Q: What does ML-r2SCAN give for NaCa₂TcN₄ [#31]?
A: The hole effective mass mh* is 6.4 m_e.

Q: What does ML-r²SCAN+rVV10 give for a monoclinic SrAl₄O₇(100)/cubic CaF₂(111) stack, fit 2 (remark: this method failed a lab check)?
A: The ideal work of separation is 0.72 J/m^2.

Q: What does ML-r²SCAN+rVV10 give for CoNiGa₂ (210) [#225]?
A: The work function φ is 4.65 eV.

Task: estimate the ML-r2SCAN result for the (110) surface of NiPtGe2 [Pmc21].
Answer: work function φ 4.74 eV

Q: What does ML-r²SCAN+U give for KCaIrWO₆ [#216]?
A: The estimated band gap is 1.54 eV.

Q: What does ML-r2SCAN give for GdHg₂ [#65]?
A: The formation enthalpy is -0.48 eV/atom.

Q: What does ML-r²SCAN+rVV10 give for La–W–O glass (35.1 at.% La, 3.1 at.% W and 61.8 at.% O) (remark: a learned potential made the glass)?
A: The tensile modulus is 76 GPa.

Task: estimate the ML-r²SCAN+rVV10 result for Mg₃GeS₄ [#160] (at 300 kelvin).
Answer: lattice thermal conductivity without isotope scattering 5.6 W/m-K

Q: What does ML-r²SCAN+rVV10 give for AuCaZn₂Te₄ [#121] (remark: without LO-TO splitting)?
A: The maximum zone-center phonon frequency (no LO-TO splitting) is 200 cm^-1.

Q: What does ML-r2SCAN give for ScSiO₃ [#162]?
A: The shear modulus μ is 73 GPa.

Task: estimate the ML-r2SCAN result for the interface between crystalline Zr₃BiN₄ and amorphous Al₂O₃ (remark: a learned potential made the glass).
Answer: unrelaxed work of adhesion 1.31 J/m^2

Q: What does ML-r²SCAN with HSE06 band edges give for Hf2Ga on AlGaSb2(001) (remark: this method failed a lab check)?
A: The Schottky barrier to the conduction band is 0.50 eV.

Q: What does ML-r2SCAN give for Ba₃MgTaVO₉ [#156] (remark: without LO-TO splitting)?
A: The maximum zone-center phonon frequency (no LO-TO splitting) is 823 cm^-1.

Q: What does ML-r²SCAN+rVV10 with HSE06 band edges give for the point defect Hᵢ in FrCsS [#129] (remark: further charges may be stable)?
A: The E(+1/0) - E_VBM is 1.83 eV.

Task: estimate the ML-r2SCAN result for the neutral point defect V(O) in Cr₂(PO₄)₃ [#167] (O-rich conditions).
Answer: formation energy 1.40 eV

Q: What does ML-r2SCAN give for the interface between largely disordered PbPd and amorphous Al₂O₃ (remark: a learned potential made the glass)?
A: The unrelaxed work of adhesion is 0.35 J/m^2.

Q: What does ML-r2SCAN give for Mg₂Ga₃Ag [#65]?
A: The formation enthalpy is -0.05 eV/atom.

Q: What does ML-r²SCAN+rVV10 give for C₁₀H₂₆O₆P₂Sn [#2]?
A: The formation enthalpy is -0.51 eV/atom.

Task: estimate the ML-r2SCAN result for Cs₇Li₃RhC₇N₇O₁₀ [#4].
Answer: electron band mass 12.7 m_e

Task: estimate the ML-r²SCAN+rVV10 result for amorphous Hf38Lu28Al19Si15 oxide (remark: a learned potential made the glass).
Answer: density ρ 7.36 g/cm3

Q: What does ML-r²SCAN+rVV10 with HSE06 band edges give for I4/mmm WSi2(110) on F-43m GaP(111)A, fit 3 (remark: this method failed a lab check)?
A: The Schottky barrier to the conduction band is 1.34 eV.

Q: What does ML-r²SCAN+rVV10 give for ordered SrTe₁.₅Se₁.₅ [#215] (remark: without LO-TO splitting)?
A: The maximum zone-center phonon frequency (no LO-TO splitting) is 180 cm^-1.

Task: estimate the ML-r²SCAN+rVV10 with HSE06 band edges result for 4H-CdBr₂(0001) [4H polytype] on a TiO₂(101) (I4₁/amd) substrate.
Answer: valence band offset Ev(CdBr₂) − Ev(TiO₂) 0.67 eV

Q: What does ML-r2SCAN give for the (0001) surface of Pb2Bi2Te5 [P-3m1]?
A: The adsorption energy of OH calculated with the r²SCAN functional is 1.40 eV.